La(111) on BaO(001) (rock salt structure) | ML-r2SCAN+rVV10 with HSE06 band edges | n-type Schottky barrier height: 0.0 eV
Au(111) on Sr-ended SrHfO3(010) (orthorhombic perovskite structure) | ML-r2SCAN+rVV10 with HSE06 band edges | n-type Schottky barrier height: 3.7 eV